# Predictions of a model fitted to DFT for possibly hypothetical materials (not simulated directly)

When Sr2BiRuO6 (space group C2/m) is calculated with ML-r2SCAN, the effective electron mass in the c direction is 1.08 m_0.
When TiVSb2 (space group P-3m1) is calculated with ML-r2SCAN, the Poisson's ratio ν is 0.234.
We ran ML-r2SCAN+rVV10 with HSE06 band edges on N on the Te site (N_Te) in CuHg2GaTe4 (space group Pmn21) (in the growth that favours it most) (remark: further charges may be stable) and found that its defect formation energy of the -1 charge state for E_F at the valence band edge is 3.57 eV.
We ran ML-r2SCAN on WMo2O7 (space group P-1) and found that its unscreened intraband plasma energy is 2.02 eV.